formula  symmetry  system  theory  remark  result
Ca$_{2}$Zn$_{8}$Ga$_{3}$S$_{14}$  P2$_{1}$3  -  ML-HSE06 hybrid DFT  -  predicted E$_{g}$ 0.1 eV
Ag$_{3}$Rb$_{5}$Cl$_{8}$  R$\bar{3}$m  -  ML-r²SCAN+rVV10  -  hole mass 8 m_e
Mg3SbP  R3c  N on P's site  ML-r²SCAN+rVV10 with HSE06 band edges  further charges may be stable  (+1/0) defect level above the top of the valence band 0.0 eV
amorphous Hf52La28Si20 oxynitride with 43% N  -  -  ML-r²SCAN+rVV10  a learned potential made the glass  Young's modulus 120 GPa
Al$_{12}$GaSi$_{6}$Ge$_{2}$  Pm  -  ML-r2SCAN meta-GGA  -  predicted E$_{g}$ 0.0 eV
HfMo$_{2}$O$_{8}$ (hafnium molybdate)  P$\bar{3}$1c  -  ML-r²SCAN+U  -  incompressibility 27 GPa
SrRh$_{2}$O$_{4}$  Pmmn  -  ML-r²SCANh  -  static dielectric constant 10
La$_{2}$Pd$_{3}$PtSn$_{4}$  P$\bar{4}$m2  -  ML-r2SCAN meta-GGA  -  electron-phonon resistivity at 300 K 29 μΩ-cm
InAs$_{0.875}$P$_{0.125}$–AlAs$_{0.0625}$Sb$_{0.9375}$ heterointerface, (001) orientation, at the in-plane lattice constant of In$_{0.625}$Al$_{0.375}$As  -  -  ML-HSE06 + SOC  this method failed a lab check  conduction-band edge of the second layer above that of the first layer 1.1 eV
Cu$_{2}$Pd$_{4}$InGe$_{3}$  P$\bar{4}$m2  -  ML-r2SCAN meta-GGA  -  free-carrier plasma frequency 5.6 eV
non-crystalline Ge$_{0.06}$Sb$_{0.24}$Se$_{0.7}$  -  -  ML-r²SCAN+rVV10  a learned potential made the glass  Young's modulus 18 GPa
non-crystalline Y$_{0.74}$La$_{0.26}$O$_{1.5}$  -  -  ML-r2SCAN meta-GGA  a learned potential made the glass  static dielectric constant 20